MnAl3Si2P2O16 (Pmn21)
functional: ML-r2SCAN+U shifted to the HSE06 gap
n (E ∥ c, λ = 589 nm): 1.64

FrAgTeF$_6$ (P312, trigonal)
functional: ML-r2SCAN shifted to the HSE06 gap
n (E ∥ c, λ = 589 nm): 1.55